Approximate values from a learned model for known or invented materials (not first-principles results):

When the Ti₃Au/GaN(0001̄) interface is calculated with ML-r2SCAN with HSE06 band edges (remark: this method failed a lab check), the electron barrier is 0.64 eV.